Surrogate-model predictions

Formula, Functional, Remark, Work of separation [J/m²]
CuAl(001) (C2/m) on a Bi2Te2Se(0001) (R-3m) substrate, ML-estimated r2SCAN+rVV10, this method failed a lab check: work of separation, 0.91
BN(0001) (P6_3/mmc) on a SiO2(101) (I-42d) substrate, ML-estimated r2SCAN+rVV10, -, 0.19
Hf5Ge3(10-10) (P6_3/mcm) on an Ir2Si(100) (Pnma) substrate, ML-estimated r2SCAN+rVV10, -, 5.66
Cu(100) (Fm-3m) on a PrN(100) (Fm-3m) substrate, ML-estimated r2SCAN+rVV10, this method failed a lab check: work of separation, 1.59